Learned estimates of DFT results for known or invented materials (not simulated directly):

ML-r2SCAN meta-GGA run on glassy SnO2-Nb2O5-Sc2O3-Al2O3 (molar ratio 70.1:14.9:11:3.9) (remark: a learned potential made the glass) finished: dielectric constant κ (static) = 16.5
ML-HSE06 hybrid DFT run on La8ZnBi5Sb [Pmmm, orthorhombic] finished: estimated bandgap energy = 0.00 eV
ML-r2SCAN meta-GGA run on Na2AgP2O7 [C2/c, monoclinic] finished: effective mass of a hole (m*h) = 8.9 mₑ
ML-r2SCAN meta-GGA run on Ca2TeO5 [C2/c] finished: ε_elec from r2SCAN = 3.45
ML-HSE06 on a learned potential's paths run on Ca4TeS3 [P-43m, cubic], migration of the Ca vacancy, ion charge: 2, path: the easiest finished: migration barrier Em = 0.58 eV
ML-r2SCAN with HSE06 band edges run on V3Sb on top of 4H-SiC (000-1) (remark: this method failed a lab check) finished: electron injection barrier = 1.41 eV
ML-r2SCAN meta-GGA run on largely disordered AlRu gate on a-HfSiO4, with 4.5 O/nm² at the interface (remark: a learned potential made the glass; this method failed a lab check) finished: Φm,eff = 4.54 eV
ML-HSE06 hybrid DFT run on Li2VZn2CrNiO7 [P-1, triclinic] finished: high-frequency dielectric constant = 4.34
ML-r2SCAN meta-GGA run on NiTc on amorphous HfO2 (remark: a learned potential made the glass; this method failed a lab check) finished: Φm,eff = 4.25 eV
ML-r2SCAN with HSE06 band edges run on Na3Zr3VSe11 [Pbcn, orthorhombic], vanadium self-interstitial, in the growth regime where the defect forms most readily (remark: further charges may be stable) finished: formation energy for EF in the middle of the band gap = 1.30 eV
ML-r2SCAN meta-GGA run on BaCaYF7 [P2/c, monoclinic], (001) facet finished: ionization potential (IP) = 7.58 eV
ML-r2SCAN with HSE06 band edges run on Sc2WO6 [P42/mnm, tetragonal], Hf-on-Sc substitution (Hf_{Sc}), in the growth regime where the defect forms most readily (remark: further charges may be stable) finished: formation energy for EF in the middle of the band gap = -0.95 eV
ML-GW (G0W0@HSE06) run on TeO3 [P-1] finished: estimated bandgap energy = 4.14 eV
ML-r2SCAN+rVV10 run on CaO (100)/Li2PdO2 (001) interface (remark: this method failed a lab check) finished: ideal work of separation (W_sep) = 0.88 J/m^2
ML-r2SCAN meta-GGA run on NbVNi2Pd7Pt [Cmmm, orthorhombic], (010) facet finished: work function = 4.71 eV
ML-HSE06 with spin–orbit coupling run on interface of In0.5Ga0.5As0.6875Sb0.3125 with Al0.9375Ga0.0625As0.3125Sb0.6875, pseudomorphic on AlAs0.4375Sb0.5625(110) (remark: this method failed a lab check) finished: Ec(second layer) - Ec(first layer) = 0.75 eV
ML-r2SCAN meta-GGA run on SrGd7Si7Ru2N7O18 [P3m1, trigonal], (11-20) facet finished: surface energy per unit area = 1.63 J/m^2
ML-r2SCAN meta-GGA run on Gd4As3 [I-43d, cubic] finished: K0 = 76 GPa
ML-r2SCAN meta-GGA run on Gd4Zr3O12 [P-1] (remark: without LO-TO splitting) finished: highest phonon wavenumber at q = 0 (without LO–TO splitting) = 698 cm^-1
ML-r2SCAN with HSE06 band edges run on MgHfF6 [Fm-3m, cubic], F self-interstitial (F_{i}), in the growth regime where the defect forms most readily (remark: further charges may be stable) finished: formation energy for EF in the middle of the band gap = 0.15 eV
ML-r2SCAN meta-GGA run on Rh21Sn2B6 [Fm-3m, cubic], Rh/Sn site exchange, charge: 0 finished: formation energy of a close antisite pair = 1.23 eV
ML-r2SCAN meta-GGA run on Sr2Cu8NiPt [P-6m2, hexagonal] finished: formation energy from the elements = -0.12 eV per atom
ML-HSE06 with spin–orbit coupling run on Hg0.3125Cd0.6875S/GaAs0.5625Sb0.4375 on InP(001) (remark: this method failed a lab check) finished: Ec(second layer) - Ec(first layer) = 0.65 eV
ML-r2SCAN meta-GGA run on Nd3Sr2In [P4/mmm, tetragonal] finished: formation energy from the elements = -0.16 eV per atom